Estimated by a model fitted to DFT

crystal & functional & remark & work of separation [J/m²] \\
\hline
Fm-3m LiF(100) on Fd-3m Ag2MoO4(110) & ML-r²SCAN+rVV10 & - & 0.44 \\
Pnnm FeP2(010) on Fm-3m Mg2Sn(111) & ML-r²SCAN+rVV10 & - & 1.1 \\
P21/m Ta2Se3(10-1) on P-62m Pt2Ge(10-11) & ML-r²SCAN+rVV10 & - & 1.17 \\
Cr$_{3}$Si (100) deposited on PdAs$_{2}$ (100) & ML-r²SCAN+rVV10 & - & 3.29 \\
Pm-3n V3Sb(100) on R-3 CaMgC2O6(10-14) & ML-r²SCAN+rVV10 & this method failed a lab check: work of separation & 1.11 \\
SrCaSi (001) deposited on NdNbO$_{4}$ (22-1) & ML-r²SCAN+rVV10 & - & 1.31 \\
P6/mmm VB2(10-11) on P-3m1 CaMg2N2(10-11) & ML-r²SCAN+rVV10 & this method failed a lab check: work of separation & 1.05 \\
MgB$_{2}$ (0001) deposited on AcOBr (001) & ML-r²SCAN+rVV10 & this method failed a lab check: work of separation & 0.31 \\